- LaCuO₂(01-12) covered by BaO₂H₂(001): ML-r2SCAN+rVV10 with HSE06 band edges valence-band edge of the film above that of the substrate -1.64 eV
- CdTe(110) covered by Sr₃As₄(010): ML-r2SCAN+rVV10 with HSE06 band edges valence-band edge of the film above that of the substrate 0.50 eV
- C2/m Sb2AsS2(20-1) on I-42d AgAlSe2(103): ML-r2SCAN+rVV10 with HSE06 band edges valence-band edge of the film above that of the substrate 1.18 eV
- Ca₃BN₃(110) covered by KCl(100): ML-r2SCAN+rVV10 with HSE06 band edges valence-band edge of the film above that of the substrate -4.90 eV
- BaAu₂P₄(011) covered by InAs(110): ML-r2SCAN+rVV10 with HSE06 band edges valence-band edge of the film above that of the substrate -0.20 eV
- MgS(100) covered by KSmS₂(10-14), coincidence cell 2: ML-r2SCAN+rVV10 with HSE06 band edges (remark: 4f levels left out) valence-band edge of the film above that of the substrate 0.09 eV
- TiO₂(101) [P4₂/mnm] covered by Ca₅P₃O₁₂F(0001): ML-r2SCAN+rVV10 with HSE06 band edges valence-band edge of the film above that of the substrate -1.17 eV
- NaErS₂(10-14) covered by Ba₂PbO₄(001): ML-r2SCAN+rVV10 with HSE06 band edges (remark: 4f levels left out) valence-band edge of the film above that of the substrate -1.61 eV
- AlInP₂(100) [zincblende (110)] covered by Na₃P(0001), coincidence cell 3: ML-r2SCAN+rVV10 with HSE06 band edges valence-band edge of the film above that of the substrate 0.63 eV
- MgB₇(010) covered by cubic GaN(110): ML-r2SCAN+rVV10 with HSE06 band edges valence-band edge of the film above that of the substrate -1.54 eV
- P-3m1 CaMg2N2(0001) on R-3c Ga2O3(01-12), fit 2: ML-r2SCAN+rVV10 with HSE06 band edges valence-band edge of the film above that of the substrate 2.39 eV
- InF₃(10-14) covered by CaPtF₆(11-20): ML-r2SCAN+rVV10 with HSE06 band edges valence-band edge of the film above that of the substrate 1.79 eV
- ZnTe(110) covered by RuSi(110): ML-r2SCAN+rVV10 with HSE06 band edges valence-band edge of the film above that of the substrate 0.87 eV
- LiB₃O₅(100) covered by CaWO₄(001): ML-r2SCAN+rVV10 with HSE06 band edges valence-band edge of the film above that of the substrate 0.26 eV
- TiO₂(110) [P4₂/mnm] covered by KNdS₂(10-14), coincidence cell 2: ML-r2SCAN+rVV10 with HSE06 band edges (remark: 4f levels left out) valence-band edge of the film above that of the substrate 1.87 eV
- Ta₃N₅(001) covered by NbRuSb(110): ML-r2SCAN+rVV10 with HSE06 band edges valence-band edge of the film above that of the substrate 1.50 eV
- TaON(100) covered by InN(10-10): ML-r2SCAN+rVV10 with HSE06 band edges valence-band edge of the film above that of the substrate 1.25 eV
- BiScO₃(010) covered by MgS(100): ML-r2SCAN+rVV10 with HSE06 band edges valence-band edge of the film above that of the substrate 1.02 eV
- Fm-3m CaO(100) on F-43m YbPtSb(110), fit 2: ML-r2SCAN+rVV10 with HSE06 band edges valence-band edge of the film above that of the substrate -2.72 eV
- ScAlN₂(010) [wurtzite (10-10)] covered by HgCdTe₂(100) [zincblende (110)]: ML-r2SCAN+rVV10 with HSE06 band edges valence-band edge of the film above that of the substrate 1.00 eV
- SrIn₂P₂(0001) covered by 6H SiC(0001)B: ML-r2SCAN+rVV10 with HSE06 band edges valence-band edge of the film above that of the substrate -1.43 eV
- LiZnN(110) covered by AlF₃(0001): ML-r2SCAN+rVV10 with HSE06 band edges valence-band edge of the film above that of the substrate -6.27 eV
- ZnF₂(110) covered by SiGe(110): ML-r2SCAN+rVV10 with HSE06 band edges valence-band edge of the film above that of the substrate 4.97 eV
- P-3m1 SrZn2P2(0001) on P63/mmc WSe2(0001): ML-r2SCAN+rVV10 with HSE06 band edges valence-band edge of the film above that of the substrate 0.44 eV